Machine-learning estimates, not calculations

| formula | theory | remark | ideal work of separation [J/m2] |
|---|---|---|---|
| film of RuAl(100) [Pm-3m] on NbIr3(100) [Pm-3m] | estimated r2SCAN+rVV10 | - | 6.07 |
| Ni(001)–RuB2(210) (ruthenium diboride structure) interface | estimated r2SCAN+rVV10 | this method has passed no lab check, and failed one on pairs that react | 4.1 |
| Fm-3m CsF(100) on F-43m SiC(110) | estimated r2SCAN+rVV10 | - | 0.82 |
| film of Ag(111) [Fm-3m] on Na3P(10-10) [P63/mmc] | estimated r2SCAN+rVV10 | this method failed a lab check: work of separation | 0.64 |
| film of TiSi(210) [Pnma] on Os(0001) [P63/mmc] | estimated r2SCAN+rVV10 | - | 4.56 |
| Ba(110)–NiGe(210) (MnP structure) interface | estimated r2SCAN+rVV10 | this method has passed no lab check, and failed one on pairs that react | 2.15 |
| film of ZrRu(100) [Pm-3m] on YSi2(101) [I41/amd] | estimated r2SCAN+rVV10 | - | 4.68 |
| Li(110) on ReB2(11−20) (rhenium diboride structure) | estimated r2SCAN+rVV10 | this method has passed no lab check, and failed one on pairs that react | 2.98 |
| film of CaSe(100) [Fm-3m] on TeO3(10-11) [R-3c] | estimated r2SCAN+rVV10 | - | 1.55 |
| film of W(110) [Im-3m] on TaTe4(100) [P4/mcc] | estimated r2SCAN+rVV10 | - | 1.82 |
| film of K(100) [Im-3m] on ZrGe(010) [Pnma] | estimated r2SCAN+rVV10 | - | 0.88 |
| film of Ag(110) [Fm-3m] on NaAlF4(010) [Cmcm] | estimated r2SCAN+rVV10 | this method failed a lab check: work of separation | 0.33 |
| film of LaAlO3(110) [Pm-3m] on CaTiO3(100) [Pnma] | estimated r2SCAN+rVV10 | - | 3.34 |
| Fm-3m Co2MnSi(110) on P63/mmc LiO(0001) | estimated r2SCAN+rVV10 | this method failed a lab check: work of separation | 2.23 |
| film of TiAl3(001) [I4/mmm] on BaHCl(101) [P4/nmm] | estimated r2SCAN+rVV10 | this method failed a lab check: work of separation | 0.99 |
| TiN(001)–NaTaO3(001) (orthorhombic perovskite structure) interface | estimated r2SCAN+rVV10 | this method failed a lab check: a work of adhesion's change between two substrates | 1.25 |
| Fd-3m YRh2(110) on Fd-3m C(110) | estimated r2SCAN+rVV10 | this method failed a lab check: work of separation | 4.46 |
| P-3m1 Nd2O3(0001) on F-43m BAs(110) | estimated r2SCAN+rVV10 | - | 1.27 |
| Ca(001) on W-ended W2B(001) (CuAl2 structure) | estimated r2SCAN+rVV10 | this method has passed no lab check, and failed one on pairs that react | 2.49 |
| film of ZnV2O6(201) [C2/m] on Tm2O2S(0001) [P-3m1] | estimated r2SCAN+rVV10 | - | 1.09 |
| film of Ti2AlC(0001) [P63/mmc] on InP(111)B [F-43m] | estimated r2SCAN+rVV10 | this method failed a lab check: work of separation | 3.78 |
| film of RuB2(110) [Pmmn] on Co2MnAl(100) [Fm-3m] | estimated r2SCAN+rVV10 | - | 4.2 |
| film of Nb3Se4(10-10) [P63/m] on TiAl3(101) [I4/mmm] | estimated r2SCAN+rVV10 | - | 1.83 |
| P6/mmm SrAg5(10-10) on P212121 BeO2H2(001) | estimated r2SCAN+rVV10 | this method failed a lab check: work of separation | 0.77 |
| film of Cs2O(10-14) [R-3m] on CsF(100) [Fm-3m] | estimated r2SCAN+rVV10 | - | 0.43 |
| film of Ir(111) [Fm-3m] on WB2(0001) [P63/mmc] | estimated r2SCAN+rVV10 | - | 6.08 |
| Fm-3m Co2MnSi(110) on P4/nmm BiOI(001) | estimated r2SCAN+rVV10 | this method failed a lab check: work of separation | 0.42 |
| Fm-3m Au(110) on P63/mmc BaAgP(10-10) | estimated r2SCAN+rVV10 | this method failed a lab check: work of separation | 1.75 |
| film of ZrGe2(010) [Cmcm] on BaSb2O6(10-12) [P-31m] | estimated r2SCAN+rVV10 | this method failed a lab check: work of separation | 2.23 |
| Pm-3m NbO(110) on Fm-3m TbTe(100) | estimated r2SCAN+rVV10 | - | 1.45 |
| film of W5Si3(110) [I4/mcm] on InP(110) [F-43m] | estimated r2SCAN+rVV10 | this method failed a lab check: work of separation | 2.64 |
| P-6m2 MoC(11-20) on Fm-3m LiCl(100) | estimated r2SCAN+rVV10 | this method failed a lab check: work of separation | 0.51 |